Learned estimates of DFT results for real and hypothetical materials.

[ML-HSE06] rhombohedral Al6Be6Nb4O25 (R-3): formation energy = -2.87 eV/atom
[ML-r2SCAN] Ca3WO6 (P21/c), (10-1) surface: ionization energy = 5.73 eV